Machine-learning estimates for materials that may not exist:

| Crystal | Theory | Remark | Result |
|---|---|---|---|
| F-43m ZnSe(110) on Fm-3m PbS(110) | ML-r²SCAN+rVV10 with HSE06 band edges | - | barrier height for holes going from ZnSe to PbS -0.6 eV |
| P4/nmm SrTiN2(001) on Fd-3m ZnGa2O4(111) | ML-r²SCAN+rVV10 with HSE06 band edges | - | barrier height for holes going from SrTiN₂ to ZnGa₂O₄ 2.5 eV |
| R3̄ CaSnF₆(011̄2)/Cmc2₁ Si₂N₂O(100) heterointerface | ML-r²SCAN+rVV10 with HSE06 band edges | - | barrier height for holes going from CaSnF₆ to Si₂N₂O -3.2 eV |
| I4̄2d CuInSe₂(110)/Cmc2₁ SrBi₂Ta₂O₉(100) heterointerface | ML-r²SCAN+rVV10 with HSE06 band edges | - | barrier height for holes going from CuInSe₂ to SrBi₂Ta₂O₉ 2.6 eV |
| R3̄m NaYS₂(101̄4)/P3₂21 SiO₂(101̄0) heterointerface | ML-r²SCAN+rVV10 with HSE06 band edges | - | barrier height for holes going from NaYS₂ to SiO₂ 2.4 eV |
| R3c LiNbO₃(112̄0)/Pnma CaTiO₃(001) heterointerface, lattice match 2 | ML-r²SCAN+rVV10 with HSE06 band edges | - | barrier height for holes going from LiNbO₃ to CaTiO₃ -0.4 eV |
| P3̄m1 MgCl₂(0001)/P6₃/m Sr₃GaN₃(0001) heterointerface | ML-r²SCAN+rVV10 with HSE06 band edges | - | barrier height for holes going from MgCl₂ to Sr₃GaN₃ -5.2 eV |
| Pnma Ca2Si(100) on R-3m RbLaSe2(10-14) | ML-r²SCAN+rVV10 with HSE06 band edges | - | barrier height for holes going from Ca₂Si to RbLaSe₂ 2.3 eV |
| I4/mmm Ba₂ZrS₄(001)/Pnma CaZrO₃(010) heterointerface | ML-r²SCAN+rVV10 with HSE06 band edges | - | barrier height for holes going from Ba₂ZrS₄ to CaZrO₃ 1.8 eV |
| Fddd RuGa₂(001)/R3̄m KHoS₂(0001) heterointerface | ML-r²SCAN+rVV10 with HSE06 band edges | 4f levels left out | barrier height for holes going from RuGa₂ to KHoS₂ 0.4 eV |
| I4̄2d AgAlTe₂(110)/R3m InSe(0001) heterointerface | ML-r²SCAN+rVV10 with HSE06 band edges | - | barrier height for holes going from AgAlTe₂ to InSe 0.1 eV |
| I4/mmm Ca₄Bi₂O(001)/Pnma SrCaSi(100) heterointerface | ML-r²SCAN+rVV10 with HSE06 band edges | - | barrier height for holes going from Ca₄Bi₂O to SrCaSi 0.1 eV |
| Pnnm Bi₂O₂S(110)/F4̄3m BeS(100) heterointerface | ML-r²SCAN+rVV10 with HSE06 band edges | - | barrier height for holes going from Bi₂O₂S to BeS -0.1 eV |
| P4̄m2 InGaAs₂(100) [zincblende (110)]/Pa3̄ RuSe₂(100) heterointerface | ML-r²SCAN+rVV10 with HSE06 band edges | - | barrier height for holes going from InGaAs₂ to RuSe₂ 0.9 eV |
| P6₃mc CdSe(112̄0)/F4̄3m ZnSe(110) heterointerface | ML-r²SCAN+rVV10 with HSE06 band edges | - | barrier height for holes going from CdSe to ZnSe -0.1 eV |
| Fm3̄m PbF₂(111)/R3̄m Sb₂Te₃(0001) heterointerface | ML-r²SCAN+rVV10 with HSE06 band edges | - | barrier height for holes going from PbF₂ to Sb₂Te₃ -2.6 eV |
| Imma Zn₂SnO₄(101) [spinel (111)]/I4̄2m Cu₂ZnGeS₄(001) heterointerface | ML-r²SCAN+rVV10 with HSE06 band edges | - | barrier height for holes going from Zn₂SnO₄ to Cu₂ZnGeS₄ -1.2 eV |
| F4̄3m BeS(110)/F4̄3m InSb(110) heterointerface | ML-r²SCAN+rVV10 with HSE06 band edges | - | barrier height for holes going from BeS to InSb -2.1 eV |
| I4̄2d AgGaS₂(101)/Pmc2₁ ScAlN₂(010) [wurtzite (10-10)] heterointerface | ML-r²SCAN+rVV10 with HSE06 band edges | - | barrier height for holes going from AgGaS₂ to ScAlN₂ 0.4 eV |
| Fm3̄m SrS(100)/P6₃/mmc WSe₂(0001) heterointerface | ML-r²SCAN+rVV10 with HSE06 band edges | - | barrier height for holes going from SrS to WSe₂ -0.2 eV |
| F4̄3m SiGe(110)/Pm3̄m BaSnO₃(110) heterointerface | ML-r²SCAN+rVV10 with HSE06 band edges | - | barrier height for holes going from SiGe to BaSnO₃ 3.1 eV |
| R3̄m RbLuSe₂(0001)/Pnma SrBaSn(001) heterointerface | ML-r²SCAN+rVV10 with HSE06 band edges | - | barrier height for holes going from RbLuSe₂ to SrBaSn -1.4 eV |
| Pnma Ca₂Si(001)/P6₃/mmc BaNiO₃(101̄0) heterointerface | ML-r²SCAN+rVV10 with HSE06 band edges | - | barrier height for holes going from Ca₂Si to BaNiO₃ 2.8 eV |
| Pbam PbZrO3(001) on P63/mmc MgMoN2(0001) | ML-r²SCAN+rVV10 with HSE06 band edges | - | barrier height for holes going from PbZrO₃ to MgMoN₂ -3.5 eV |